# Estimates from a network trained on simulations for possibly hypothetical materials

When orthorhombic CsPO<sub>9</sub>S<sub>2</sub> (space group Pnma, no. 62) is calculated with ML-DFT-r2SCAN, the distance to the next valence band is 0.000 eV.
We ran ML-DFT-r2SCAN on orthorhombic InAuPtCo (space group Pmmm, no. 47) and found that its elastic constant (C13) is 132 GPa.
When triclinic Na<sub>2</sub>Mg<sub>3</sub>Se<sub>4</sub>O<sub>12</sub> (space group P-1, no. 2) is calculated with ML-r2SCAN+SOC, the conduction spin splitting coefficient α is 0.0000 eV Å.
When rhombohedral Ti<sub>6</sub>PoOsS<sub>16</sub> (space group R-3, no. 148) is calculated with ML-r2SCAN+SOC, the valence spin splitting is 0.00 meV.
When BaSrSe4S4N4 (space group P31m) is calculated with ML-r2SCAN+rVV10, the vibrational free energy (200 K) is 23.5 meV/atom.
When Ba4Sr4NbGa4Rh3 (space group P4/mmm) is calculated with ML-DFT-r2SCAN, the volume is 35.7 Å³/atom.
We ran ML-r2SCAN+U on monoclinic ordered Mg<sub>0.5</sub>Hg<sub>0.5</sub>SiO<sub>3</sub> (space group C2/c, no. 15) and found that its vibrational free energy (100 K) is 84.0 meV/atom.
We ran ML-DFT-r2SCAN on monoclinic Ru<sub>2</sub>Ni<sub>2</sub>AlSc<sub>4</sub>Lu<sub>6</sub> (space group P2/c, no. 13) and found that its least unscreened plasma energy over polarisations is 1.79 eV.
When orthorhombic PtIrW (space group Imm2, no. 44) is calculated with ML-DFT-r2SCAN, the elastic constant (C12) is 240 GPa.
We ran ML-r2SCAN+rVV10 on amorphous Ge47Se34S19 (remark: a learned potential made the glass) and found that its mean bond length is 2.427 Å.
We ran ML-r2SCAN+rVV10 on Ca6Au4Se2Br3Cl13 (space group P-1) and found that its predicted band gap with spin-orbit coupling is 1.29 eV.
We ran ML-DFT-r2SCAN on orthorhombic Ti<sub>3</sub>CaN (space group Cmcm, no. 63) and found that its elastic constant (C13) is 51 GPa.
We ran ML-DFT-HSE06 on a fluorine interstitial (F<sub>i</sub>) in orthorhombic PtF<sub>4</sub> (space group Fdd2, no. 43) (remark: further charges may be stable) and found that its transition level below conduction band (0/-1) is 1.49 eV.
We ran ML-r2SCAN with HSE06 band edges on nickel incorporated on the lutetium sublattice (Ni<sub>Lu</sub>) in monoclinic Y<sub>3</sub>LuO<sub>6</sub> (space group C2, no. 5) (optimal growth conditions for forming the defect) (remark: further charges may be stable) and found that its formation energy with Fermi level at valence band top (charge 0) is 2.11 eV.
When rhombohedral BeZnSeS (space group R3m, no. 160) (absolute temperature 300 K) is calculated with ML-DFT-r2SCAN, the frequency below which heat is carried (90%) is 139 cm-1.
We ran ML-DFT-r2SCAN on cubic In<sub>3</sub>Sn (space group I-43m, no. 217) and found that its reflectance (550 nm) is 87.6 %.